# ML estimates (not calculations)

According to ML-r2SCAN, tetragonal Sc8Si3TeS4 [No. 139] has a ρλ of 24.5 ×10⁻¹⁶ Ω m².

At the ML-HSE06 level, monoclinic GeBiSb [No. 9] shows a predicted SOC-corrected band gap of 0.11 eV.

According to ML-r2SCAN, Pd8Si [I4/mmm] has an A^U of 3.9.

According to ML-r2SCAN, monoclinic Sc2CuPd9 [No. 12] has a reflectivity (633 nm) of 53.6 %.